Formula	Space group	Theory	Remark	Result
Na₃H₅C₂Se₆N₂O₃	P1	ML-DFT-r2SCAN	-	ε_inf 3.93
1L-Sb₂Te₃ supported on Bi(011̄2)	-	ML-r2SCAN+rVV10 with HSE06 band edges	this method failed a lab check	n-type Schottky barrier height -0.15 eV